According to ML-DFT-HSE06, monoclinic Tl4AmBr10 in C2/m, monoclinic has an estimated band gap of 0.5 eV.
At the ML-DFT-HSE06 level, orthorhombic Y2Au3Al5 in Cmc21, orthorhombic shows an estimated band gap of 0.0 eV.
At the ML-DFT-HSE06 level, Ca3Mg3Be2Se8 in I-42m shows an estimated band gap of 3.3 eV.
At the ML-GW (G0W0 from r²SCAN) level, tetragonal TiSiSnGeSe6 in I41/amd, tetragonal shows an estimated band gap of 1.2 eV.